| formula | theory | interface energy E_int [J/m^2] |
|---|---|---|
| HfSi/GaAs(001) interface | ML-r2SCAN meta-GGA | 0.9 |
| SrGe/AlN(10-10) interface | ML-r2SCAN meta-GGA | 1.7 |
| TiS/AlAs(110) interface | ML-r2SCAN meta-GGA | 1.0 |
| HfSi/GaN(10-10) interface | ML-r2SCAN meta-GGA | 1.0 |
| PdSn₄/β-Ga₂O₃(001) interface | ML-r2SCAN meta-GGA | 1.1 |
| PdSn/AlP(001) interface | ML-r2SCAN meta-GGA | 1.0 |
| Ho/GaN(10-10) interface | ML-r2SCAN meta-GGA | -2.9 |
| Au₃In/AlP(001) interface | ML-r2SCAN meta-GGA | 0.5 |
| Hf5Si3 on O-terminated diamond(001) | ML-r2SCAN meta-GGA | -4.3 |
| TaSi₂/4H-SiC(0001) interface | ML-r2SCAN meta-GGA | 2.6 |
| YC₂/AlAs(001) interface | ML-r2SCAN meta-GGA | -0.1 |
| CaMg₂/Ge(110) interface | ML-r2SCAN meta-GGA | -0.6 |
| Ni₂In₃/BAs(001) interface | ML-r2SCAN meta-GGA | 0.9 |
| Y₂In/InGaP₂(001) interface | ML-r2SCAN meta-GGA | -1.8 |
| PdCu₃/ZnTe(001) interface | ML-r2SCAN meta-GGA | 0.9 |
| ZrMo₂/H-terminated diamond(111) interface | ML-r2SCAN meta-GGA | 1.5 |
| PtPb₄/In₂AsP(110) interface | ML-r2SCAN meta-GGA | 0.6 |
| Hf4CuSi4 on 4H-SiC(0001) | ML-r2SCAN meta-GGA | 1.7 |
| Y₅Sn₃/Si(110) interface | ML-r2SCAN meta-GGA | 0.2 |
| ZrN/AlGaSb₂(110) interface | ML-r2SCAN meta-GGA | 1.4 |
| PtAl₂/Ge(110) interface | ML-r2SCAN meta-GGA | 0.9 |
| NiSb/Si(110) interface, with segregated Sb | ML-r2SCAN meta-GGA | 0.7 |
| ErS on Si(111) | ML-r2SCAN meta-GGA | 0.5 |
| Hf₂Au/ZnS(110) interface | ML-r2SCAN meta-GGA | 0.0 |